compound	symmetry	theory	bulk modulus [GPa]
PdTiS4	P2/m	ML-r²SCAN+rVV10	43.9
Sc6SbAs3P2	C2/m	ML-r2SCAN	91
Zn12In3Ga4Ag4Bi	P4/mmm	ML-r2SCAN	70
Pb2CdI6	P-31m	ML-r²SCAN+rVV10	15.3